Machine-learning estimates, not calculations

crystal; functional; remark; work of separation [J/m²]
cubic K2Te(111) deposited on cubic BaSnO3(110); estimated r²SCAN+rVV10; -; 0.4
hexagonal YB2(11-20) deposited on cubic Ba3SnO(110); estimated r²SCAN+rVV10; -; 1.2
cubic LaPt2(110) deposited on orthorhombic GdScO3(100); estimated r²SCAN+rVV10; this method failed a lab check: work of separation; 1.9
Fm-3m CoSi2(111) on I4/mcm Hf2Si(101); estimated r²SCAN+rVV10; -; 3.6
Pm-3m FeCo(110) on I4/mmm TiGa3(001); estimated r²SCAN+rVV10; -; 4.1
film of Sr(111) on V-terminated V3Si(111); estimated r²SCAN+rVV10; this method has passed no lab check, and failed one on pairs that react; 1.7
rhombohedral Ba2NF(10-14) deposited on cubic NaBr(100); estimated r²SCAN+rVV10; -; 0.5
hexagonal YbSi2(11-21) deposited on rhombohedral MoS2(0001); estimated r²SCAN+rVV10; this method failed a lab check: work of separation; 0.9